Neural-network predictions for possibly hypothetical materials

Crystal & Symmetry & Method & ρλ product along the best axis [×10⁻¹⁶ Ω m²] \\
\hline
tetragonal V$_5$Zn$_4$Ge & P4/mmm, no. 123 & ML-DFT (r2SCAN) & 14.0 \\
AuAs & P212121 & ML-DFT (r2SCAN) & 77 \\
LaMnSb2 & P4/nmm & ML-DFT (r2SCAN) & 25.1 \\
orthorhombic Ni$_4$Au$_5$ & Immm, no. 71 & ML-DFT (r2SCAN) & 10.0 \\
rhombohedral SrLa$_2$Ru & R3m, no. 160 & ML-DFT (r2SCAN) & 45.7 \\
TmFe2SiNi2Pd5 & Cm & ML-DFT (r2SCAN) & 14.9 \\
rhombohedral CrTi$_{15}$S$_{32}$ & R-3m, no. 166 & ML-DFT (r2SCAN) & 56.4 \\
monoclinic Ba$_5$SrAu$_3$ & P2/m, no. 10 & ML-DFT (r2SCAN) & 37.3 \\
monoclinic ordered Hf$_{0.25}$Ti$_{0.75}$Sc$_6$ & C2/m, no. 12 & ML-DFT (r2SCAN) & 27.1 \\
trigonal Ta$_4$Al$_3$Ir & P-31m, no. 162 & ML-DFT (r2SCAN) & 16.9 \\
triclinic Ta$_2$Cr$_4$Zn$_3$W$_3$ & P-1, no. 2 & ML-DFT (r2SCAN) & 23.8 \\
tetragonal Ba$_4$Al$_9$ & I4/mmm, no. 139 & ML-DFT (r2SCAN) & 26.3 \\